Values estimated by a neural network for materials that may not exist (not simulated directly)

Y3Cu2Os5 (space group P1) by ML-DFT (PBEsol) => resistivity at 300 K 112 μΩ cm
SrBr2 (space group Pnma), Br migration by the vacancy mechanism, charge: -1, path: the easiest by ML-r²SCAN+rVV10 on a learned potential's paths => migration barrier 0.36 eV
amorphous Co76K24 oxide by ML-r²SCAN+rVV10 (remark: a learned potential made the glass) => formation energy -1.55 eV/atom
Sn₃TiSb₅ (space group #83) by ML-HSE06 hybrid DFT => predicted band gap 0.00 eV
K₂SiN₂(001) (space group #72), from the bulk band edges by ML-HSE06 hybrid DFT => ionization potential 1.91 eV
Mn₇Ti₇Na₂Sb₄C₁₂ (space group #58) by ML-r2SCAN meta-GGA => energy of formation -0.42 eV per atom
CoSnSb2 (space group I-42d) by ML-r²SCAN+rVV10 => shear modulus 24.4 GPa
ordered Mg₀.₈Cd₀.₂Te (space group #2) by ML-HSE06, on the structure from r²SCAN+U => electronic permittivity 5.37
Zn(IO3)2 (space group Pa-3), at 300 K by ML-r2SCAN meta-GGA => isotopically pure lattice thermal conductivity 1.41 W/(m K)
RbCa4PrSn6Te12 (space group P-42m), at 300 K by ML-r²SCAN+rVV10 => isotopically pure lattice thermal conductivity 0.83 W/(m K)
InCu₅S₄ (space group #11) by ML-HSE06 hybrid DFT => predicted band gap 0.77 eV
PbSn₄S₁₀ (space group #166) by ML-r²SCAN+rVV10 => bulk modulus 35.3 GPa